Machine-learning estimates, not calculations

crystal & space group & case & theory & remark & result \\
\hline
monoclinic HfO2 & P21/c & Sr-on-Hf substitution and a single Be interstitial side by side & ML-predicted HSE06 & - & binding energy (positive if they attract) (Fermi level at the conduction band's bottom) 0.01 eV \\
bixbyite In2O3 & - & substitutional Ca on the In site in the first coordination shell of Ag on the In sublattice & surrogate HSE06 & shallow levels aren't counted & energy of the +1/0 transition above the valence band top 0.53 eV \\
monoclinic ZrO2 & - & nearest-neighbor pair of an extra, interstitial cobalt atom and strontium substituting for zirconium & ML-predicted HSE06 & - & binding energy (positive if they attract) (Sr_Zr(-2) + Co_i(+3) → Sr_Zr–Co_i(+1)) 1.72 eV \\
hafnon, HfSiO4 & - & -1 state of P(O) diffusing via V(O) & surrogate HSE06 & - & hopping barrier for long-range diffusion 4.08 eV \\